Estimates, from a fitted model

ML-estimated formation enthalpy [eV/atom]:
lanthanum digermanide: -0.71
La₆O₁₂Te: -3.36
Nd₂Mg₁₀V₃Ni₈: -0.16
ZnP: -0.30
orthorhombic RuSn [Pnma]: -0.18
LuPt: -1.18
Se₀.₆Si₀.₄: -0.51
BaMn: 0.06